Estimates for ideal, clean interfaces

R-3m RbErO2(0001) on P212121 BaGeO3(001) by ML-estimated r2SCAN+rVV10 -> ideal work of separation 0.33 J/m2
cubic NbN(100) on a hexagonal Pt₂Ge(101̄1) substrate by ML-estimated r2SCAN+rVV10 -> ideal work of separation 2.05 J/m2
Fm-3m Ag(100) on Pm-3m ZrIr3(111) by ML-estimated r2SCAN+rVV10 -> ideal work of separation 2.95 J/m2
tetragonal BaTe₃(001) on a tetragonal CaGeN₂(001) substrate by ML-estimated r2SCAN+rVV10 -> ideal work of separation 1.1 J/m2